strontium sulfate (SrSO4) (Pnma), nitrogen dopant on an oxygen site by ML-DFT-HSE06 (remark: further charges may be stable) → ε(0/1-) − E_v 2.70 eV
CaSb2O6 (P-31m), Cl on O's site by ML-r2SCAN with HSE06 band edges (remark: further charges may be stable) → ε(0/1-) − E_v 4.29 eV
Mg2SnSiO4 (I-4), O vacancy by ML-r2SCAN with HSE06 band edges (remark: further charges may be stable) → ε(0/1-) − E_v 2.20 eV
Ba3MgTa2O9 (P-3m1), Ti on Ta's site by ML-r2SCAN with HSE06 band edges (remark: further charges may be stable) → ε(0/1-) − E_v 0.93 eV
copper gallium oxide (CuGaO2) (R-3m), nitrogen dopant on an oxygen site by ML-DFT-HSE06 (remark: further charges may be stable) → ε(0/1-) − E_v 0.40 eV
Cs2SbF8 (C2/m), oxygen dopant on a fluorine site by ML-DD-RSH-CAM (remark: further charges may be stable) → ε(0/1-) − E_v 6.84 eV
Y4Zn4Te3As2Se4 (P-3m1), selenium vacancy defect by ML-DFT-HSE06 (remark: further charges may be stable) → ε(0/1-) − E_v 1.28 eV
RbKFe2S4 (C2), Rb vacancy by ML-DD-RSH-CAM (remark: further charges may be stable) → ε(0/1-) − E_v 0.79 eV
Zn2Sn2As3P (C2), N on P's site by ML-r2SCAN+rVV10 with HSE06 band edges (remark: further charges may be stable) → ε(0/1-) − E_v 1.02 eV
CdZnSe2 (Cm), Li on Cd's site by ML-r2SCAN+rVV10 with HSE06 band edges (remark: further charges may be stable) → ε(0/1-) − E_v 0.07 eV
Rb2Zn3S4 (Ibam), rubidium vacancy defect by ML-r2SCAN with HSE06 band edges (remark: further charges may be stable) → ε(0/1-) − E_v 0.53 eV
YAlSe3 (Pnma), S on Se's site by ML-DFT-HSE06 (remark: further charges may be stable) → ε(0/1-) − E_v 2.48 eV
ScN (Fm-3m), Zn on Sc's site by ML-r2SCAN with HSE06 band edges (remark: further charges may be stable) → ε(0/1-) − E_v 0.00 eV
barium hexafluoroarsenate (Ba(AsF6)2) (P1), molybdenum dopant on an arsenic site by ML-r2SCAN+rVV10 with HSE06 band edges (remark: further charges may be stable) → ε(0/1-) − E_v 6.63 eV
MgZrN2 (R-3m), mercury dopant on a magnesium site by ML-DFT-HSE06 (remark: further charges may be stable) → ε(0/1-) − E_v 1.87 eV
AgInCdGeTe4 (I-4), indium vacancy defect by ML-DFT-HSE06 (remark: further charges may be stable) → ε(0/1-) − E_v 0.02 eV
Si (Fd-3m), Al on Si's site by ML-DFT-HSE06 (remark: further charges may be stable) → ε(0/1-) − E_v 0.06 eV
Ag2BeSiTe4 (I-4), silver vacancy defect by ML-r2SCAN with HSE06 band edges (remark: further charges may be stable) → ε(0/1-) − E_v 0.04 eV
Mg10Si3Ge2 (Cmce), Li on Mg's site by ML-DFT-HSE06 (remark: further charges may be stable) → ε(0/1-) − E_v 0.01 eV
Mg3Al14O24 (Cm), bromine dopant on an oxygen site by ML-r2SCAN with HSE06 band edges (remark: further charges may be stable) → ε(0/1-) − E_v 6.08 eV
SrAl2O4 (P21/m), Al on Sr's site by ML-DD-RSH-CAM (remark: further charges may be stable) → ε(0/1-) − E_v 6.20 eV
Cu2MgTiS4 (Cc), barium dopant on a magnesium site by ML-r2SCAN with HSE06 band edges (remark: further charges may be stable) → ε(0/1-) − E_v 1.93 eV
Ca2V2O7 (C2/m), Rh on V's site by ML-r2SCAN with HSE06 band edges (remark: further charges may be stable) → ε(0/1-) − E_v 2.64 eV
BaY2Te4 (Pnma), calcium dopant on an yttrium site by ML-DFT-HSE06 (remark: further charges may be stable) → ε(0/1-) − E_v 0.02 eV
LaSb3O9 (Cmcm), Ge on Sb's site by ML-r2SCAN with HSE06 band edges (remark: further charges may be stable) → ε(0/1-) − E_v 1.28 eV
As2SeO2 (P21/c), selenium vacancy defect by ML-DFT-HSE06 (remark: further charges may be stable) → ε(0/1-) − E_v 1.92 eV
bismuth niobate (BiNbO4) (P2/c), oxygen vacancy defect by ML-DFT-HSE06 (remark: further charges may be stable) → ε(0/1-) − E_v 3.13 eV
spinel zinc cobaltite, hydrogen in an interstitial position by ML-DD-RSH-CAM (remark: further charges may be stable) → ε(0/1-) − E_v 3.82 eV
DyPdBi (F-43m), carbon dopant on a bismuth site by ML-r2SCAN with HSE06 band edges (remark: further charges may be stable; 4f levels left out) → ε(0/1-) − E_v 0.00 eV
bismuth oxyfluoride (BiOF) (R-3m), fluorine vacancy defect by ML-DD-RSH-CAM (remark: further charges may be stable) → ε(0/1-) − E_v 4.50 eV
Cd3BeS4 (P-43m), lithium dopant on a cadmium site by ML-r2SCAN with HSE06 band edges (remark: further charges may be stable) → ε(0/1-) − E_v 0.46 eV
SrAg2SiS4 (I222), Al on Si's site by ML-r2SCAN with HSE06 band edges (remark: further charges may be stable) → ε(0/1-) − E_v 0.04 eV